compound, symmetry, system, method, remark, result
FeNbF10, P-1, -, ML-r2SCAN+rVV10, -, hole DOS effective mass 15.6 mₑ
tetragonal Ru2Sn3, -, -, ML-r2SCAN, -, hole DOS effective mass 0.47 mₑ
La4Au3Ga, Pmm2, -, ML-r2SCAN, -, elastic constant C13 52 GPa
Ti6Co5Pt, Immm, -, ML-r2SCAN, -, magnetization 0.391 T
Ba4ZrN4, P-1, -, ML-r2SCAN shifted to the HSE06 gap, -, direct contribution to the absorption coefficient at 589 nm 1.1 per μm
Y3Pt2Al9, Immm, -, ML-r2SCAN, -, elastic constant C66 73.4 GPa
NiAgBi2, P-3m1, -, ML-r2SCAN+rVV10, -, formation energy with SOC 0.09 eV/atom
Cu2InAlSe2C2, C2, at 300 K, ML-r2SCAN, -, lattice contribution to the thermal conductivity 4.7 W/mK
Mg2TaSbN2O12, P312, -, ML-r2SCAN, -, electron effective mass in the ab plane 1.01 mₑ
BeGeAsP, Cc, -, ML-r2SCAN, -, highest longitudinal piezoelectric coefficient g 13 mV m/N
RuGa15Bi8P8, P1, -, ML-r2SCAN, -, estimated band gap including spin-orbit coupling 0.00 eV
AlN(11−20)–Fe(110) interface, -, -, ML-r2SCAN+rVV10, this method failed a lab check, metal–substrate work of adhesion Wa (not exceeding 2σ_metal) 2.48 J/m²